Machine-learning estimates, not calculations

| Formula | Space group | System | Method | Remark | Result |
|---|---|---|---|---|---|
| SiC | F-43m | migration of interstitial N, 3C, charge +2 | ML-r2SCAN | - | migration barrier 2.34 eV |
| rutile SnO2 | - | Be in place of one Sn atom next to a F_i interstitial | surrogate HSE06 | - | binding energy (positive if they attract) (Fermi level at the conduction band's bottom) -0.58 eV |
| rhombohedral LaAlO3 | - | P on the O sublattice paired with the Sc-on-La substitution at nearest-neighbour distance | ML-estimated HSE06 | shallow levels aren't counted | distance of the +5/+3 level below the conduction band 3.85 eV |
| diamond-cubic Ge | Fd-3m | nearest-neighbor pair of an extra, interstitial carbon atom and sulfur replacing a germanium atom | ML-predicted HSE06 | - | charge-conserving binding energy for S_Ge(+1) + C_i(0) → S_Ge–C_i(+1) 1.7 eV |
| c-BN | - | Si on the B sublattice and the Hf_B substitutional defect side by side | ML-predicted HSE06 | shallow levels aren't counted | 0/-1 level, VBM-referenced 5.54 eV |
| HfSiO4 | I41/amd | Te on O moving with a neighbouring V_O, q = +2, zircon-type | surrogate r2SCAN | - | migration barrier 3.58 eV |
| anatase TiO2 | I41/amd | Be_i-Be_i pair | ML-estimated HSE06 | - | neutral binding energy -0.26 eV |
| zinc-blende GaAs | - | O on As's site next to interstitial Li | ML-estimated HSE06 | shallow levels aren't counted | E(+2/0) − E_VBM 0.46 eV |